Machine-learning estimates, not calculations

When Mo on Si's site next to interstitial O in diamond cubic Si in Fd-3m is calculated with surrogate HSE06, the E_bind (energy cost of separating the pair) for Mo_Si (q = +2) + O_i (q = 0) -> (Mo_Si–O_i) (q = +2) is 0.3 eV.
When Nb on Al's site next to Sn on Al's site in wurtzite AlN in P63mc is calculated with ML-predicted HSE06, the E_bind (energy cost of separating the pair) for neutral defects is 0.96 eV.